Surrogate-model predictions for real and hypothetical materials (not simulated directly):

LuPd(110)/indium antimonide (110)
functional: ML-r2SCAN+rVV10 with HSE06 band edges
remark: this method failed a lab check
electron barrier: -0.26 eV

thulium(0001)/lanthanum copper oxysulfide (001)
functional: ML-r2SCAN+rVV10 with HSE06 band edges
remark: this method failed a lab check; 4f levels left out
electron barrier: 1.21 eV

bismuth(011̄2)/zinc orthostannate (001) [spinel (100)], fit 3
functional: ML-r2SCAN+rVV10 with HSE06 band edges
remark: this method failed a lab check
electron barrier: 0.28 eV

Ti₃AlN(110)/LiTa₃O₈(110)
functional: ML-r2SCAN+rVV10 with HSE06 band edges
remark: this method failed a lab check
electron barrier: 0.38 eV